Specification: ML-estimated Poisson coefficient of Al2N6, 0.23
% Sr0.8Ca0.2F2: ML-estimated Poisson's ratio = 0.29